Every entry in this file is a machine-learned estimate of what the listed functional would return, not a calculated or measured result. Some random noise has been added.

Within the ML-predicted hybrid DFT (HSE06) approximation, the binding energy (positive if they attract) (between neutral defects) for the Te_O-Hf_Si complex in quartz (silicon dioxide) (P3221, #154) takes the value -0.2 eV.
The ML-predicted hybrid DFT (HSE06) data give the E_bind for neutral pair from neutral constituents (energy cost of separating the pair) for the (Cl(N)–Pt(Al)) defect complex in wurtzite aluminum nitride as 2.6 eV.
Method: ML-predicted hybrid DFT (HSE06); property: pair binding energy (energy cost of separating the pair) for neutral defects; structure: Sn on Cu's site next to Sr on Cu's site in Cu2O (Pn-3m); value: 0.7 eV.
Question: For a pair made of boron on the beryllium site and cobalt on the beryllium site in wurtzite beryllium oxide (P63mc, no. 186), what is the binding energy (positive if they attract) (between neutral defects) in ML-predicted hybrid DFT (HSE06)? Answer: 1.9 eV.
We consider the Au interstitial held at the vacancy-dopant cluster Se3V in Si, for which the ML-predicted hybrid DFT (HSE06) interstitial binding energy (relative to the existing neutral cluster and a distant neutral interstitial, positive if bound) is 3.10 eV.
Based on ML-predicted DFT (r2SCAN), the segregation energy per atom (most stable interface position minus a position inside the semiconductor) for an interstitial Nb atom at the plane of contact between a-SrO and SiGe(001) (remark: an idealized interface; a learned potential made the glass) is estimated at -1.7 eV.
For reference, the ML-predicted DFT (r2SCAN) interface segregation energy (referenced to the dopant inside the semiconductor, negative if the best interface site attracts it) for one Au atom in an interstitial position where ZrSi2 meets Si(110) (remark: an idealized interface) is -2.7 eV.
Note that the ML-predicted hybrid DFT (HSE06) binding energy (positive if they attract) (between neutral defects) for a nearest-neighbor Pd_i–Zn_Si pair in diamond cubic Si (Fd-3m, #227) is about 1.99 eV.
For reference, the ML-predicted r2SCAN+rVV10 interfacial work of separation (both surfaces relaxed, impurity retained by the one that binds it more strongly) for the Mo(110)-on-anti-anatase-type Mo2N(001) interface carrying Cl at an areal density of 9.2 nm^-2 (remark: this method has passed no lab check, and failed one on pairs that react) is 1.1 J m-2.
ML-predicted hybrid DFT (HSE06) | the (N_Si–Mn_Ge) defect complex in zinc-blende SiGe (F-43m, cubic, ordered mixed crystal) | binding energy (positive if they attract) (between neutral defects) | 2.11 eV
